Machine-learning estimates, not calculations

Q: What does ML-r2SCAN+rVV10 give for an YGe<sub>3</sub>(010)/TlBr(110) junction (remark: this method failed a lab check: work of separation)?
A: The work of separation per unit area is 1.13 J m⁻².

Task: estimate the ML-r2SCAN+rVV10 result for a W<sub>5</sub>Si<sub>3</sub>(100)/Mo<sub>3</sub>Ge(100) junction.
Answer: work of separation per unit area 4.06 J m⁻²

Q: What does ML-r2SCAN+rVV10 give for a Pd<sub>20</sub>Te<sub>7</sub>(11-20)/Co<sub>2</sub>AlSi<sub>2</sub>(0001) junction?
A: The work of separation per unit area is 2.95 J m⁻².

Task: estimate the ML-r2SCAN+rVV10 result for Sn(100)/MnP-type IrSi(011) (remark: this method has passed no lab check, and failed one on pairs that react).
Answer: interface separation energy 1.83 J m⁻²

Task: estimate the ML-r2SCAN+rVV10 result for P63/mmc Ti3SiC2(0001) on Pna21 MgSiN2(010) (remark: this method failed a lab check: work of separation).
Answer: work of separation per unit area 3.15 J m⁻²

Task: estimate the ML-r2SCAN+rVV10 result for AgMg(110)/cubic perovskite-type KTaO<sub>3</sub>(110) (remark: this method failed a lab check: a work of adhesion's change between two substrates).
Answer: interface separation energy 1.1 J m⁻²

Task: estimate the ML-r2SCAN+rVV10 result for an YPt<sub>2</sub>(110)/LaCd(110) junction.
Answer: work of separation per unit area 2.92 J m⁻²

Task: estimate the ML-r2SCAN+rVV10 result for a MgO(100)/MgSe<sub>2</sub>(100) junction.
Answer: work of separation per unit area 0.4 J m⁻²